Rough figures, taken from calculations and perturbed at random

theta-Al2O3, Al vacancy (V_Al) | approximate hybrid DFT (HSE06) (remark: v_Al(-3) may not be converged) | transition level ε(-2/-3) measured from the VBM 2.19 eV
wurtzite AlN (space group No. 186), Ti-H pair (Ti_Al–H_i) | approximate hybrid DFT (HSE06) | transition level ε(-1/-2) measured from the VBM 5.65 eV
zinc-blende SiC, N-P pair (N_C–P_Si) | approximate hybrid DFT (HSE06) | transition level ε(+2/0) measured from the VBM 2.09 eV
α-quartz SiO2, Al-H pair (Al_Si–H_i) | approximate hybrid DFT (HSE06) | transition level ε(+1/0) measured from the VBM 0.26 eV
monoclinic HfO2 (space group No. 14), Si-Si pair (Si_Hf–Si_Hf) | approximate hybrid DFT (HSE06) | transition level ε(0/-2) measured from the VBM 5.01 eV
hexagonal BN, B-Si pair (B_N–Si_B) | approximate hybrid DFT (HSE06) (remark: B_N–Si_B(-3) may not be converged) | transition level ε(-1/-3) measured from the VBM 5.29 eV
monoclinic HfZrO4 (space group No. 7), Al-Si pair (Al_Zr–Si_Hf), ordered alloy phase | approximate hybrid DFT (HSE06) (remark: the host may rearrange around Al_Zr–Si_Hf(+1); the host may rearrange around Al_Zr–Si_Hf(+2)) | transition level ε(+2/+1) measured from the VBM 0.85 eV
zircon-type HfSiO4, La-P pair (La_Hf–P_Si) | approximate hybrid DFT (HSE06) | transition level ε(0/-2) measured from the VBM 5.85 eV
cubic GaAs, Mg-Si pair (Mg_Ga–Si_As) | approximate hybrid DFT (HSE06) | acceptor ionization energy (0/-1) 0.16 eV
diamond cubic Si, In-Te pair (In_Si–Te_Si) | approximate hybrid DFT (HSE06) | transition level ε(+1/0) measured from the VBM 1.21 eV
wurtzite GaN (space group No. 186), Be-vacancy pair (Be_Ga–V_Ga) | approximate hybrid DFT (HSE06) (remark: Be_Ga–v_Ga(0) can rearrange into a lower defect; Be_Ga–v_Ga can rearrange into a lower defect) | acceptor ionization energy (0/-1) 0.94 eV
2H-WS2 (space group No. 194), Cl-vacancy pair (Cl_S–V_S) | approximate hybrid DFT (HSE06) | acceptor ionization energy (0/-1) 0.79 eV